Surrogate-model predictions

ML-estimated r2SCAN+rVV10 run on Pm-3m ErMg(100) on R-3m B6O(10-11) (remark: this method failed a lab check: work of separation) finished: W_sep = 3.97 J m⁻²
ML-estimated r2SCAN+rVV10 run on α-SrTa2O6 (100) covered by B2 NdHg (100) (remark: this method failed a lab check: work of separation) finished: W_sep = 1.65 J m⁻²
ML-estimated r2SCAN+rVV10 run on rhombohedral CaCN2 (01-12) covered by TiO2 (112) (I41/amd) finished: W_sep = 0.69 J m⁻²
ML-estimated r2SCAN+rVV10 run on body-centered cubic Li (110) covered by hexagonal Hf (0001) finished: W_sep = 1.88 J m⁻²
ML-estimated r2SCAN+rVV10 run on stannite-type Cu2CdGeTe4 (110) covered by cubic CsAu (110) finished: W_sep = 0.73 J m⁻²
ML-estimated r2SCAN+rVV10 run on hexagonal YCuO2 (10-10) covered by cubic ZnS (110) finished: W_sep = 0.75 J m⁻²
ML-estimated r2SCAN+rVV10 run on hexagonal Ru (0001) covered by hexagonal ZrNi3 (0001) finished: W_sep = 5.24 J m⁻²
ML-estimated r2SCAN+rVV10 run on MoSi2-type OsAl2 (110) covered by TiO2 (101) (P42/mnm) finished: W_sep = 1.71 J m⁻²